Machine-learning estimates, not calculations

α-Al2O3, 1NN complex of a single Al vacancy with Fe on the Al sublattice | surrogate HSE06 | charge-neutral pair binding energy: 1.02 eV
diamond cubic Si (space group Fd-3m), In on Si's site next to Y on Si's site | estimated HSE06 | binding energy (positive if they attract) (between neutral defects): 1.44 eV
zinc-blende GaAs, single S atom replacing As and I at a site normally held by As side by side | ML-estimated HSE06 | binding energy (positive if they attract) (I_As(0) + S_As(+1) → I_As–S_As(+1)): 0.19 eV
polar orthorhombic HfO2, Nb_Hf-V_O complex | estimated HSE06 | stabilization energy of the pair in Nb_Hf(-1) + v_O(-2) → Nb_Hf–v_O(-3): 1.01 eV
HfZrO4 (space group Pc), V_Zr-F_i complex, an ordered alloy | surrogate HSE06 | binding energy of the pair in charge state -5: 0.33 eV
diamond-cubic Ge, interstitial Na in the first coordination shell of substitutional Te on the Ge site | ML-estimated HSE06 | binding energy (positive if they attract) (Te_Ge(+2) + Na_i(+1) → Te_Ge–Na_i(+3)): -0.54 eV
hafnon (HfSiO4), 1NN complex of Na substituting for Si with substitutional Nb on the Si site | estimated HSE06 | complex binding energy for total charge -2: 1.16 eV
wurtzite ZnO (space group P63mc), nearest-neighbour configuration of Cu occupying one Zn site and a single N interstitial | ML-estimated HSE06 | Fermi-level-dependent binding energy at the valence band's top: 0.57 eV
rutile TiO2, nearest-neighbor pair of a silicon atom occupying a titanium site and a scandium atom occupying a titanium site | ML-predicted HSE06 | pair binding energy at total charge +1: 0.32 eV
low quartz (SiO2), bromine replacing an oxygen atom next to sulfur on the oxygen site | ML-HSE06 | binding energy of the +2 complex: -0.34 eV
4H-SiC, substitutional Ga on the C sublattice next to a C atom at an interstitial site | estimated HSE06 | fixed-charge binding energy (q = +3): 2.22 eV
monoclinic Ga2O3, extra O atom between lattice sites and a single Ni interstitial side by side | ML-HSE06 | pair binding energy (Ni_i(+1) + O_i(-2) → Ni_i–O_i(-1)): 1.5 eV
rhombohedral LaAlO3 (space group R-3c), nearest-neighbour configuration of the W-on-La substitution and a single Mg atom replacing La | surrogate HSE06 | binding energy at E_F = the valence band's top: 0.06 eV
zinc-blende InP, nearest-neighbour configuration of one O atom in place of a host P atom and one Ga atom in place of a host In atom | estimated HSE06 | binding energy (positive if they attract) (Fermi level at the conduction band's bottom): 0.17 eV
wurtzite GaN (space group P63mc), complex of one Y atom in place of a host Ga atom and Co at an interstitial site at nearest-neighbour separation | ML-estimated HSE06 | binding energy (positive if they attract) (Fermi level at the conduction band's bottom): 0.23 eV
zinc-blende AlAs (space group F-43m), complex of substitutional niobium on the aluminum sublattice and strontium at an aluminum site | estimated HSE06 | binding energy in the neutral charge state: 1.17 eV
bixbyite Y2O3, substitutional Hf on the Y site with a single Sn atom replacing Y as its nearest neighbour | ML-HSE06 | binding energy of the complex formed via Hf_Y(0) + Sn_Y(-1) → Hf_Y–Sn_Y(-1): 0.52 eV
In0.5Ga0.5As, with In and Ga in alternate (001) planes (the real alloy is mostly random), F at an interstitial site next to an extra Fe atom between lattice sites | ML-predicted HSE06 | binding energy (positive if they attract) (Fermi level at the conduction band's bottom): 0.53 eV
bixbyite In2O3 (space group Ia-3), complex of substitutional P on the O sublattice and the O vacancy | ML-HSE06 | pair binding energy (P_O(+3) + v_O(+2) → P_O–v_O(+5)): -1.18 eV
ZrSiO4 (space group I41/amd), P on O's site next to Ti on Zr's site | ML-HSE06 | binding energy (positive if they attract) (P_O(-1) + Ti_Zr(-1) → P_O–Ti_Zr(-2)): 0.07 eV
alpha-quartz GeO2 (space group P3121), Fe on Ge's site next to La on Ge's site | ML-HSE06 | neutral complex dissociation energy: 1.05 eV
zinc-blende CdTe, Ga on Te's site next to Ti on Cd's site | ML-estimated HSE06 | binding energy in the neutral charge state: 1.07 eV
zinc-blende GaP (space group F-43m), missing gallium atom beside chlorine in place of one phosphorus atom | ML-HSE06 | binding energy (positive if they attract) (between neutral defects): 4.32 eV
wurtzite BeO, Hf_Be-Y_Be complex | ML-predicted HSE06 | binding energy of the complex formed via Hf_Be(-2) + Y_Be(-1) → Hf_Be–Y_Be(-3): 1.37 eV